Task: estimate the ML-r2SCAN result for Hf₃V (Pm3̄m).
Answer: bulk modulus 105 GPa

Task: estimate the ML-r2SCAN+rVV10 result for the La₂BiO₂ (101)/BaS (100) interface (remark: this method failed a lab check).
Answer: work of separation 0.7 J/m²

Task: estimate the ML-r2SCAN with HSE06 band edges result for a N antisite on the Zr site (N_Zr) in ZrNiN₂ (R3̄m) (at the defect's most favorable μ limit) (remark: further charges may be stable).
Answer: formation energy with Fermi level in mid gap 6.3 eV

Task: estimate the ML-r2SCAN+rVV10 result for antimony oxybromide (P4/nmm) (remark: without LO-TO splitting).
Answer: top optical phonon 538 cm⁻¹

Q: What does ML-HSE06 + SOC give for an In₀.₀₆₂₅Al₀.₂₅Ga₀.₆₈₇₅N/In₀.₁₂₅Ga₀.₈₇₅N heterostructure grown on GaN(0001) (remark: this method failed a lab check)?
A: The hole barrier from the first layer into the second is -0.3 eV.

Task: estimate the ML-HSE06 + SOC result for a GaSb/AlAs₀.₁₈₇₅Sb₀.₈₁₂₅ heterostructure grown on GaSb(001) (remark: this method failed a lab check).
Answer: electron barrier from the first layer into the second 0.3 eV

Task: estimate the ML-r2SCAN+rVV10 result for the TiN (100)/Bi₂TeO₆ (010) interface (remark: this method failed a lab check).
Answer: work of separation 2.4 J/m²

Task: estimate the ML-r2SCAN with HSE06 band edges result for TiIr/ZnTe (110) (remark: this method failed a lab check).
Answer: electron barrier 1.0 eV

Task: estimate the ML-r2SCAN result for the (100) facet of AlGa₂PdY (I4̄m2).
Answer: surface energy 1.4 J/m²

Task: estimate the ML-r2SCAN+rVV10 result for Ag (001) in contact with Ti-terminated TiB₂ (0001) (aluminium diboride structure) (remark: this method failed a lab check).
Answer: work of separation 3.3 J/m²

Q: What does ML-r2SCAN+rVV10 give for glassy IGTO (In:Sn:Ga = 48:44:8) (remark: a learned potential made the glass)?
A: The density is 6.7 g/cm³.

Q: What does ML-PBEsol give for Sb₂Po (Pnnm)?
A: The resistivity at 300 K is 27 μΩ cm.

Task: estimate the ML-r2SCAN result for the (0001) facet of Nb₃TiC₄ (R3̄m).
Answer: surface energy 3.6 J/m²

Task: estimate the ML-r2SCAN+rVV10 result for MnSb₂Se₆ (C2/m).
Answer: bulk modulus 33 GPa

Task: estimate the ML-r2SCAN+rVV10 with HSE06 band edges result for Y₃Ge₅ (010) on ThSe₂ (001) (remark: this method failed a lab check).
Answer: electron barrier 0.2 eV

Task: estimate the ML-r2SCAN with HSE06's shift result for glassy Si-Al-Hf-Sc-O (cation ratio Si:Al:Hf:Sc = 47:23:21:9) (remark: a learned potential made the glass; this method failed a lab check).
Answer: predicted Tauc gap 6.1 eV

Task: estimate the ML-r2SCAN+rVV10 result for the ZrB₂ (0001)/TiSi (110) interface, coincidence cell 4 (remark: this method failed a lab check).
Answer: work of separation 4.1 J/m²

Q: What does an ML model of the study of adsorption in HSE06 (starting from r2SCAN's structures) give for the (113̄) facet of Bi₃YO₆ (P2₁/c)?
A: The adsorption energy of H by HSE06 is 0.1 eV.

Q: What does ML-r2SCAN with HSE06 band edges give for Zr on the Y site (Zr_Y) in Ba₂YC₂O₆F₃ (Pbcn) (at the defect's most favorable μ limit) (remark: further charges may be stable)?
A: The formation energy with Fermi level in mid gap is 0.6 eV.

Task: estimate the ML-r2SCAN+rVV10 result for P42/mnm MgF2(101) on I4/mcm SrS2(001), fit 2 (remark: this method failed a lab check).
Answer: work of separation 0.6 J/m²

Task: estimate the ML-r2SCAN, quasi-harmonic to first order result for magnesium silicon phosphide (Pmc2₁).
Answer: mean linear thermal expansion at 300 K by r2SCAN 4 10⁻⁶/K

Task: estimate the ML-HSE06 + SOC result for In0.5Ga0.5As0.9375Sb0.0625/Hg0.1875Cd0.125Mg0.6875Se on Zn0.125Cd0.875Se(001) (remark: this method failed a lab check).
Answer: electron barrier from the first layer into the second 0.5 eV

Q: What does ML-r2SCAN+rVV10 give for the (111) surface of Ba2PtBi6 (P4mm)?
A: The surface energy is 0.5 J/m².

Task: estimate the ML-r2SCAN+rVV10 result for the monolayer SnSe/Cu (110) interface.
Answer: unrelaxed work of separation 1.6 J/m²

Task: estimate the ML-HSE06 + SOC result for an In₀.₅₆₂₅Al₀.₃₁₂₅Ga₀.₁₂₅As/Al₀.₇₅Ga₀.₂₅Sb heterostructure grown on GaSb(110) (remark: this method failed a lab check).
Answer: electron barrier from the first layer into the second 1.2 eV

Q: What does ML-r2SCAN give for ScBeZnCdNaSe₅ (P1)?
A: The predicted band gap is 1.9 eV.

Q: What does ML-PBEsol give for AcEu2AlIn2Ir3 (P-6m2)?
A: The bulk modulus is 91 GPa.

Q: What does ML-r2SCAN+rVV10 with HSE06 band edges give for Ta₂Ni (110) on Y₂S₃ (101̄) (remark: this method failed a lab check)?
A: The electron barrier is 0.1 eV.

Q: What does ML-r2SCAN+rVV10 give for In (101) in contact with MgCO₃ (101̄4) (calcite structure) (remark: this method failed a lab check)?
A: The work of separation is 0.3 J/m².

Task: estimate the ML-r2SCAN result for YSi/Ge (110).
Answer: interface energy -0.2 J/m²

Task: estimate the ML-r2SCAN result for NbInO₂ (P1̄).
Answer: predicted band gap 0.0 eV

Q: What does ML-r2SCAN+rVV10 give for amorphous Zr50Y28Nb22 oxide (remark: a learned potential made the glass)?
A: The formation energy is -3.5 eV/atom.